Surrogate-model predictions for known or invented materials (not simulated directly)

We ran ML-r2SCAN meta-GGA on K3AlIn6Ga3Re2 (No. 160) and found that its bulk over shear modulus is 1.92. When SrNiPdSn (No. 216) is calculated with ML-r2SCAN meta-GGA, the bulk over shear modulus is 2.83. When Sr2Gd9Sb6C3O18 (No. 71) is calculated with ML-r2SCAN meta-GGA, the bulk over shear modulus is 2.06. When LaNiCuAl5 (No. 44) is calculated with ML-r2SCAN meta-GGA, the bulk over shear modulus is 1.47. When Sr2AgPd8 (No. 44) is calculated with ML-r2SCAN meta-GGA, the bulk over shear modulus is 2.89. We ran ML-r2SCAN meta-GGA on Y21Cu14NiSn29 (P1) and found that its bulk over shear modulus is 1.76. When Sr4Zn3Ga2 (No. 12) is calculated with ML-r2SCAN meta-GGA, the bulk over shear modulus is 1.71. We ran ML-r2SCAN+U on MnGaO3 (No. 2) and found that its bulk over shear modulus is 2.20. We ran ML-r2SCAN meta-GGA on Mg5Pt6Ag (No. 71) and found that its bulk over shear modulus is 2.34. We ran ML-r2SCAN meta-GGA on Ba4Zn3Ga2 (No. 12) and found that its bulk over shear modulus is 1.92. We ran ML-r2SCAN meta-GGA on Hf3Zr2Al2Si2 (No. 14) and found that its bulk over shear modulus is 1.57. We ran ML-r2SCAN meta-GGA on Zr2Sc2Fe3Si5 (No. 157) and found that its bulk over shear modulus is 1.45. When HfAgIr6Ru3 (No. 225) is calculated with ML-r2SCAN meta-GGA, the bulk over shear modulus is 1.87. We ran ML-r2SCAN+rVV10 on Sc2Zr3ZnSb3 (No. 193) and found that its bulk over shear modulus is 1.63. We ran ML-r2SCAN meta-GGA on YAlSi (No. 74) and found that its bulk over shear modulus is 1.32. When Ti4SmSi3 (No. 140) is calculated with ML-r2SCAN meta-GGA, the bulk over shear modulus is 1.66.